Estimates, from a fitted model

Columns: ML-estimated room-temperature thermal conductivity [W/(cm K)]; ML-estimated volume per atom V₀ [Å³/atom]
CeSn4As12, 0.0273, 23.1
HfFe0.96Zr0.04Sb, 0.064, 18.18
Tl9BiSe6, 0.00368, 29.4
CeFe4O12 (space group Im-3), 0.0481, 11.47
Ti4ZnBi2, 0.0274, 19.60
NiSiO3, 0.071, 10.12
Ba0.38La0.001F2.62 (space group Fm-3m), 0.0117, 15.88
Sm2Zr2S7, 0.0106, 21.6